La2Al3 in Fdd2 by ML-PBEsol -> Young's modulus (Y) 68 GPa
Bi7InSb8O32 in C2, T = 300 K by ML-r2SCAN -> lattice thermal conductivity along the c axis 2.3 W m⁻¹ K⁻¹